Surrogate-model predictions for real and hypothetical materials (not first-principles results).

We ran ML-DFT-HSE06 on BaKO<sub>6</sub>WY (Pc) and found that its estimated band gap is 4.21 eV.